Machine-learning estimates, not calculations

ML-predicted HSE06 predicts that a missing O atom beside C at a Ga site in β-Ga2O3 (C2/m) (remark: shallow levels aren't counted) has a E(+3/+1) − E_VBM of 2.87 eV.

ML-predicted HSE06 predicts that W on the Al site paired with interstitial C in theta-Al2O3 (C2/m) (remark: shallow levels aren't counted) has a +5/+4 level, VBM-referenced of 0.38 eV.

ML-estimated HSE06 gives the nearest-neighbour configuration of interstitial N and Ti substituting for Mg in rock-salt MgO (remark: shallow levels aren't counted) a transition level above valence band (+4/+3) of 0.13 eV.

ML-estimated HSE06 gives the nearest-neighbour pair of an interstitial Li atom and Si at a site normally held by Hf in monoclinic HfO2 (P21/c) (remark: shallow levels aren't counted) a ε(0/-1) above the valence band maximum of 4.63 eV.

ML-predicted HSE06 predicts that Ag on B's site next to C on As's site in cubic BAs (F-43m) (remark: shallow levels aren't counted) has a position of the 0/-1 level above the VBM of 0.67 eV.

ML-predicted HSE06 gives a nearest-neighbor pair of an Y atom occupying an Al site and Ta on the Al site in wurtzite AlN (P63mc) (remark: shallow levels aren't counted) a ε(-1/-2) − E_V of 5.47 eV.

estimated HSE06 predicts that the Zn-on-C substitution as a nearest neighbour of one Cl atom in place of a host C atom in 4H-SiC (P63mc) (remark: shallow levels aren't counted) has a transition level above valence band (+3/+2) of 0.18 eV.

ML-predicted HSE06 gives an extra, interstitial Cl atom next to an extra, interstitial F atom in diamond cubic Si (Fd-3m) (remark: shallow levels aren't counted) a location of ε(+2/0) above the valence band edge of 0.22 eV.

estimated HSE06 gives Be substituting for La next to interstitial O in A-type La2O3 (remark: shallow levels aren't counted) a ε(+1/0) above the valence band maximum of 1.32 eV.

surrogate HSE06 gives Al at a site normally held by Ge paired with a single Zn atom replacing Ge at nearest-neighbour distance in alpha-quartz GeO2 (P3121) (remark: shallow levels aren't counted) a position of the 0/-1 level above the VBM of 1.82 eV.

ML-predicted HSE06 predicts that the Cl_Se-Ti_Zn complex in zinc-blende ZnSe (F-43m) (remark: shallow levels aren't counted) has a ε(+3/+2) referenced to the valence band edge of 0.35 eV.

ML-estimated HSE06 gives P on Si's site next to interstitial Cr in α-quartz SiO2 (P3221) (remark: shallow levels aren't counted) a position of the +2/+1 level above the VBM of 2.92 eV.

surrogate HSE06 predicts that a complex of a C atom occupying an O site and a Be interstitial in HfZrO4 (Pc) (an ordered alloy) (remark: shallow levels aren't counted) has a +2/0 level, VBM-referenced of 2.58 eV.

estimated HSE06 predicts that Li on Ca's site next to Si on Ca's site in fluorite CaF2 (remark: shallow levels aren't counted) has a +3/+2 level, VBM-referenced of 0.48 eV.

estimated HSE06 predicts that the 1NN complex of a single Se atom replacing O with one F atom in an interstitial position in hafnon, HfSiO4 (remark: shallow levels aren't counted) has a transition level for +2/+1 relative to the VBM of 1.33 eV.

ML-HSE06 predicts that a vacant O site beside As at an O site in monoclinic ZrO2 (remark: shallow levels aren't counted) has a E(+3/+1) − E_VBM of 2.09 eV.

ML-estimated HSE06 gives a gallium vacancy beside substitutional phosphorus on the arsenic sublattice in zinc-blende GaAs (remark: shallow levels aren't counted) a ε(-2/-3) referenced to the valence band edge of 0.86 eV.